# Predictions of a model fitted to DFT for real and hypothetical materials

With ML-HSE06 hybrid DFT, we obtain for Pu₂O₂Cl₅ [#65] a predicted E_gap of 0.00 eV.
Calculations on Ba2ScAg5S6 [C2/m] with ML-GW (G0W0@r2SCAN) yield a predicted E_gap of 2.28 eV.
Calculations on YAmO₄ [#70] with ML-HSE06 hybrid DFT yield a predicted E_gap of 2.02 eV.
With ML-DD-RSH-CAM with spin-orbit coupling, we obtain for Li₂HfSe₃O₁₂ [#166] a predicted E_gap of 7.27 eV.
With ML-HSE06 hybrid DFT, we obtain for Ta3PdCu [I4mm] a predicted E_gap of 0.00 eV.
With ML-HSE06 hybrid DFT, we obtain for Li₂Ca₃Mg₂P₄ [#12] a predicted E_gap of 1.87 eV.
With ML-HSE06+D3, we obtain for Cs₂CaMg₄Sb₃As [#2] a predicted E_gap of 1.67 eV.
With ML-HSE06 hybrid DFT, we obtain for Ca₂Pt₈B [#38] a predicted E_gap of 0.00 eV.
With ML-HSE06 hybrid DFT, we obtain for Cu₂CdGe₃S₈ [#5] a predicted E_gap of 2.02 eV.
With ML-HSE06 hybrid DFT, we obtain for La₄AlS₃N₃ [#15] a predicted E_gap of 2.65 eV.
With ML-HSE06 hybrid DFT, we obtain for Sr5Mg5Ir6S16O6 [C2/m] a predicted E_gap of 1.20 eV.
Calculations on MgZn₂Ga₃Bi₃Te₆S₆ [#2] with ML-HSE06 hybrid DFT yield a predicted E_gap of 1.60 eV.
With ML-HSE06 hybrid DFT, we obtain for FrAm(SO₄)₂ [#2] a predicted E_gap of 3.42 eV.
Calculations on ZnInAsTe [Pca21] with ML-HSE06 hybrid DFT yield a predicted E_gap of 1.27 eV.
With ML-HSE06 hybrid DFT, we obtain for RbCaAlWO₆ [#216] a predicted E_gap of 4.03 eV.
With ML-HSE06 hybrid DFT, we obtain for ThZrCl₂F₆ [#1] a predicted E_gap of 5.63 eV.
Calculations on Ge2Te3 [Pnma] with ML-HSE06 hybrid DFT yield a predicted E_gap of 0.00 eV.
Calculations on TlMnScSe3 [Cmcm] with ML-HSE06 hybrid DFT yield a predicted E_gap of 2.12 eV.
Calculations on Ca₂FeCo₂Bi₂₅O₄₅ [#12] with ML-HSE06 hybrid DFT yield a predicted E_gap of 1.95 eV.
Calculations on Pr₄Sn₃O₁₂ [#2] with ML-HSE06 hybrid DFT (remark: 4f levels left out) yield a predicted E_gap of 4.18 eV.
With ML-HSE06 hybrid DFT, we obtain for Ti₃MnS₄O₄ [#2] a predicted E_gap of 0.47 eV.
With ML-GW (G0W0@r2SCAN), we obtain for Sc₃O₂F₅ [#62] a predicted E_gap of 8.15 eV.
With ML-HSE06 with spin-orbit coupling, we obtain for Fr₇Rb₅Th₁₄H₃₂ [#140] a predicted E_gap of 0.00 eV.
Calculations on Ba₄Sn₃O₁₀ [#139] with ML-HSE06 hybrid DFT yield a predicted E_gap of 3.08 eV.
With an ML model of an optimally tuned hybrid, we obtain for KNa₂BiCl₆ [#146] a predicted E_gap of 6.32 eV.
Calculations on Ra2AsO2N2H [P212121] with ML-HSE06 hybrid DFT yield a predicted E_gap of 4.10 eV.
With ML-HSE06 hybrid DFT, we obtain for BaNb₂Sb₄I₆ [#58] a predicted E_gap of 1.19 eV.
With ML-HSE06 hybrid DFT, we obtain for LaTiSbS₆ [#62] a predicted E_gap of 1.12 eV.
Calculations on Ba₆Sr₂InTe₁₀Se₅ [#131] with ML-HSE06 hybrid DFT yield a predicted E_gap of 0.00 eV.
With ML-HSE06 hybrid DFT, we obtain for Rb₂VF₄ [#139] a predicted E_gap of 3.42 eV.
Calculations on In₄C₄PH₁₂BrF₁₂ [#8] with ML-GW (G0W0@HSE06) yield a predicted E_gap of 4.70 eV.
Calculations on Cs₃RbZn₂Cl₈ [#164] with ML-HSE06 hybrid DFT yield a predicted E_gap of 6.01 eV.